These calculated values have been blurred a little, so none is exact

approximate HSE06 gives N incorporated on the O sublattice complexed with As incorporated on the Ge sublattice in rutile germanium dioxide (space group P42/mnm, #136) (remark: As_Ge–N_O(+6) may not be converged; the host may rearrange around As_Ge–N_O(+6); N_O(+5) can rearrange into a lower defect; N_O(+5) may not be converged; the host may rearrange around N_O(+5)) a pairing energy for (As_Ge-N_O)⁺⁶ from As_Ge⁺¹ + N_O⁺⁵ (positive if bound) of -0.77 eV.